These calculated values have been blurred a little, so none is exact

formula  system  theory  remark  (0/-1) level measured from the valence band maximum [eV]
m-HfO2  Ba_Hf-Lu_Hf pair  approximate HSE06  the host may rearrange around Ba_Hf–Lu_Hf(0); the host may rearrange around Ba_Hf–Lu_Hf(-1)  1.25